Estimated by a model fitted to DFT

We ran ML-estimated HSE06 on F on O's site next to W on Si's site in hafnon (HfSiO4) (remark: shallow levels aren't counted) and found that its transition level above valence band (-1/-2) is 6.26 eV.
We ran estimated HSE06 on the Sb_B-Ta_B complex in zinc-blende BAs (remark: shallow levels aren't counted) and found that its transition level above valence band (+2/+1) is 1.05 eV.
When a single C interstitial paired with Na occupying one Hf site at nearest-neighbour distance in ferroelectric orthorhombic HfO2 is calculated with ML-predicted HSE06 (remark: shallow levels aren't counted), the E(+3/+1) − E_VBM is 0.73 eV.
We ran surrogate HSE06 on the 1NN complex of Mg at a site normally held by La with Ni substituting for La in rhombohedral LaAlO3 (remark: shallow levels aren't counted) and found that its -1/-2 ionization level above the VBM is 1.06 eV.
We ran ML-HSE06 on a complex of substitutional Cu on the Mo site and P occupying one S site at nearest-neighbour separation in 2H-MoS2 in P63/mmc (remark: shallow levels aren't counted) and found that its ε(0/-1) above the valence band maximum is 0.21 eV.
When N on the O site paired with P substituting for O in zincite (ZnO) is calculated with estimated HSE06 (remark: shallow levels aren't counted), the transition level for 0/-1 relative to the VBM is 2.1 eV.
When a Lu atom occupying a Si site next to a V_Si vacancy in α-quartz SiO2 is calculated with ML-predicted HSE06 (remark: shallow levels aren't counted), the location of ε(-2/-3) above the valence band edge is 6.21 eV.
We ran ML-estimated HSE06 on a vacant Ga site adjacent to the W-on-Ga substitution in beta-Ga2O3 (remark: shallow levels aren't counted) and found that its (+2/+1) level measured from the valence band maximum is 1.2 eV.
When a H_i interstitial beside Ta at a Ga site in wurtzite GaN in P63mc is calculated with estimated HSE06 (remark: shallow levels aren't counted), the energy of the +1/0 transition above the valence band top is 2.78 eV.
We ran estimated HSE06 on C on O's site next to Hf on Al's site in theta-Al2O3 (remark: shallow levels aren't counted) and found that its transition level above valence band (0/-1) is 4.11 eV.
When the 1NN complex of the V_Si defect with an extra Co atom between lattice sites in diamond cubic Si is calculated with ML-HSE06 (remark: shallow levels aren't counted), the ε(-1/-2) above the valence band maximum is 1.11 eV.
We ran ML-predicted HSE06 on interstitial Cr with one O atom in place of a host Ge atom as its nearest neighbour in zinc-blende SiGe (an ordered alloy) (remark: shallow levels aren't counted) and found that its +2/+1 ionization level above the VBM is 0.09 eV.